Surrogate-model predictions for known or invented materials

* Hf2Zr3P2N10 in C2/c: ML-HSE06 electronic dielectric constant 6.9